ML estimates for known or invented materials (not calculations)

ML-r2SCAN+U run on CoVP2O8 (#11) finished: incompressibility = 61 GPa
ML-r2SCAN+rVV10 run on Fr2PbSe2O8 (#166) finished: incompressibility = 44.5 GPa
ML-r²SCAN run on IrGeO4 (#51) finished: incompressibility = 254 GPa
ML-r2SCAN+rVV10 run on Mn5Pd9LiSi5Te20 (#82) finished: incompressibility = 53 GPa
ML-r²SCAN run on Cu2Co2Er (#139) finished: incompressibility = 128 GPa
ML-r²SCAN run on Ga2PdMg (#63) finished: incompressibility = 92 GPa
ML-r2SCAN+rVV10 run on MgMn5Se6 (C2/m) finished: incompressibility = 73 GPa
ML-r2SCAN+rVV10 run on Ba3V2O (Cmcm) finished: incompressibility = 20.9 GPa
ML-PBEsol run on Zr8Ga6Te2Mo3 (#189) finished: incompressibility = 133 GPa
ML-r²SCAN run on Sc3Ca2Si10 (#8) finished: incompressibility = 83 GPa
ML-r2SCAN+rVV10 run on CeTh6ZrO16 (R-3m) finished: incompressibility = 198 GPa
ML-r²SCAN run on CsGa2I7 (Pnma) finished: incompressibility = 8.0 GPa
ML-r²SCAN run on Zr12Ti2C2N7 (R3m) finished: incompressibility = 187 GPa
ML-r²SCAN run on Cs4SiS4 (#137) finished: incompressibility = 17.2 GPa
ML-r²SCAN run on GaMn2Si (#123) finished: incompressibility = 117 GPa
ML-r2SCAN+rVV10 run on As3Se5 (#2) finished: incompressibility = 16.1 GPa
ML-r²SCAN run on Ti5NbCr10Si6Mo5 (#20) finished: incompressibility = 190 GPa
ML-r²SCAN run on LuScIr2 (P4/mmm) finished: incompressibility = 169 GPa
ML-r²SCAN run on Pt5IrTi2 (#55) finished: incompressibility = 268 GPa
ML-r²SCAN run on HfTa2GeC2 (P63/mmc) finished: incompressibility = 230 GPa
ML-r²SCAN run on Rh6YN5 (Cmmm) finished: incompressibility = 240 GPa
ML-r2SCAN+rVV10 run on SnAcCsSe3 (#11) finished: incompressibility = 23.1 GPa
ML-r²SCAN run on Co3B2 (#62) finished: incompressibility = 277 GPa
ML-r2SCAN+rVV10 run on Zn2Sn2Te3Se3 (P-1) finished: incompressibility = 26.6 GPa
ML-r²SCAN run on HgNaF3 (#2) finished: incompressibility = 49.3 GPa
ML-r2SCAN+U run on ScYb(PO4)2 (C2/m) finished: incompressibility = 107 GPa
ML-r2SCAN+rVV10 run on La2MgMn3O8 (P4332) finished: incompressibility = 149 GPa
ML-r²SCAN run on CuAgInAlO4 (P-1) finished: incompressibility = 146 GPa
ML-r²SCAN run on Co12In9Tb3B13 (#194) finished: incompressibility = 152 GPa
ML-r2SCAN+rVV10 run on La24Si9Ag2Sb15 (C2) finished: incompressibility = 62 GPa
ML-r²SCAN run on Hg2Ga3NbYSr2 (#59) finished: incompressibility = 54 GPa
ML-r²SCAN run on CoNa5O4 (#13) finished: incompressibility = 54 GPa